# Predictions of a model fitted to DFT for materials that may not exist (not simulated directly)

Crystal & Space group & System & Method & Remark & Result \\
\hline
norbergite-type Al$_3$BO$_6$ & - & Cl interstitial & an ML model of the study of a defect (r2SCAN, against HSE06's band edges) & further charges may be stable & defect's formation energy in mid-gap, under the growth that favours it 8.67 eV \\
Sn$_2$Ta$_2$O$_7$ & C2/c & As substitutional on O & an ML model of the study of a defect (r2SCAN+rVV10, against HSE06's band edges, with one trapped carrier's self-interaction removed) & further charges may be stable & defect's formation energy in mid-gap, under the growth that favours it 2.60 eV \\
HgGa$_4$As$_4$Se & R3m & Ge substitutional on As, Δμ at the growth limit of lowest defect ΔH$_f$ & ML-r2SCAN+rVV10 with HSE06 band edges & further charges may be stable & formation energy with Fermi level in mid gap 0.63 eV \\
Al$_{32}$AsN$_{31}$ & P-43m & Li substitutional on As & an ML model of the study of a defect (r2SCAN, against HSE06's band edges) & further charges may be stable & defect's formation energy in mid-gap, under the growth that favours it 2.27 eV \\
HgS & P3$_2$21 & Li substitutional on Hg & an ML model of the study of a defect (r2SCAN+rVV10, against HSE06's band edges) & further charges may be stable & defect's formation energy in mid-gap, under the growth that favours it 0.49 eV \\
Eu$_3$B$_2$S$_6$ & C2/c & S monovacancy & an ML model of the study of a defect (r2SCAN+rVV10, against HSE06's band edges) & further charges may be stable & defect's formation energy in mid-gap, under the growth that favours it 2.57 eV \\
CuMg$_2$GaS$_4$ & I-42m & Li substitutional on Mg, Δμ at the growth limit of lowest defect ΔH$_f$ & ML-r2SCAN with HSE06 band edges & further charges may be stable & formation energy with Fermi level in mid gap -0.02 eV \\
ZnGa4As4S & R3m & interstitial H, in the growth that favours it most & ML-r2SCAN with HSE06 band edges & further charges may be stable & formation energy with Fermi level in mid gap 1.97 eV \\
AlTaO$_4$ & I4$_1$md & vanadium substitutional on Ta, Δμ at the growth limit of lowest defect ΔH$_f$ & ML-r2SCAN with HSE06 band edges & further charges may be stable & formation energy with Fermi level in mid gap 0.83 eV \\
Cu2MgSiSe3S & Cm & interstitial H, in the growth that favours it most & ML-r2SCAN with HSE06 band edges & further charges may be stable & formation energy with Fermi level in mid gap 1.80 eV \\
Ca$_2$SiO$_4$ & P2$_1$/c & P substitutional on Si, Δμ at the growth limit of lowest defect ΔH$_f$ & ML-r2SCAN with HSE06 band edges & further charges may be stable & formation energy with Fermi level in mid gap -0.28 eV \\
BaWO$_4$-II & - & F substitutional on O, Δμ at the growth limit of lowest defect ΔH$_f$ & ML-r2SCAN with HSE06 band edges & further charges may be stable & formation energy with Fermi level in mid gap -0.31 eV \\
Nd$_3$NSe$_3$ & Pnma & As substitutional on Se & an ML model of the study of a defect (r2SCAN+rVV10, against HSE06's band edges) & further charges may be stable & defect's formation energy in mid-gap, under the growth that favours it 1.21 eV \\
TlTmS2 & R-3m & interstitial S, in the growth that favours it most & ML-r2SCAN+rVV10 with HSE06 band edges & further charges may be stable & formation energy with Fermi level in mid gap 1.37 eV \\
SrPb$_3$S$_4$ & R-3m & Sr monovacancy, Δμ at the growth limit of lowest defect ΔH$_f$ & ML-r2SCAN+rVV10 with HSE06 band edges & further charges may be stable & formation energy with Fermi level in mid gap -0.35 eV \\
H$_2$Si$_2$O$_3$ & R-3m & Cl substitutional on O & an ML model of the study of a defect (r2SCAN, against HSE06's band edges, with one trapped carrier's self-interaction removed) & further charges may be stable & defect's formation energy in mid-gap, under the growth that favours it 2.28 eV \\